Cs$_7$Mg$_2$Mn$_2$WF$_{20}$ (#33) by ML-HSE06, on the structure from r2SCAN+U → ε$_{inf}$ 2.2
melt-quenched amorphous 68.6Y$_2$O$_3$-16.2Sc$_2$O$_3$-5.7Al$_2$O$_3$-9.5ZrO$_2$ (mol%) by ML-r2SCAN+rVV10 (remark: a learned potential made the glass) → Young's modulus (Y) 119 GPa
V$_5$NiMg$_2$ (#115), (110) face by ML-r2SCAN → WF 3.8 eV
ordered Zr$_{4.5}$Ti$_{1.5}$Fe$_3$CoN$_4$ (#107) by ML-r2SCAN → estimated energy band gap 0.0 eV
ScAlO3 (P-1), (010) surface, from the bulk band edges by ML-r2SCAN → ionization energy 6.5 eV
film of NaBr(110) on cubic GeTe(100) by ML-r2SCAN+rVV10 (remark: this method failed a lab check) → ideal work of separation 0.3 J/m²
CaZnSe$_2$ (#31) by ML-r2SCAN+rVV10 → CBM effective mass 0.24 mₑ
melt-quenched amorphous 85ZrO$_2$·15SiO$_2$ by ML-r2SCAN+rVV10 (remark: a learned potential made the glass) → Young's modulus (Y) 128 GPa
Y$_5$S$_7$(SH) (#182) by ML-r2SCAN → ε(0) 18
Nb(100) on top of K$_3$P(0001) by ML-r2SCAN+rVV10 with HSE06 band edges (remark: this method failed a lab check) → n-SBH -0.1 eV
tetragonal HgBeZn2Te4 (No. 121) by ML-r2SCAN+rVV10, quasi-harmonic to first order → r2SCAN-calculated average linear thermal expansivity at T = 300 K 8 10⁻⁶/K
AgMg(110) deposited on tetragonal zirconia-type ZrO$_2$(101) by ML-r2SCAN+rVV10 (remark: this method failed a lab check) → ideal work of separation 1.0 J/m²
Sr$_3$Lu$_2$O$_6$ (#139), Lu interstitial, at the chemical potential limit most favorable to the defect by ML-r2SCAN with HSE06 band edges (remark: further charges may be stable) → formation energy (E$_F$ = E$_g$/2) -0.4 eV
LaSiB (R3m) by ML-r2SCAN → estimated energy band gap 0.0 eV
Cs$_2$ZnSn (#63), temperature: 300 by ML-r2SCAN → average LTC at 300 K excluding isotope scattering, from r2SCAN Boltzmann transport calculations 0.5 W/(m·K)
SrRhAl$_4$ (#125) by ML-r2SCAN → enthalpy of formation -0.5 eV per atom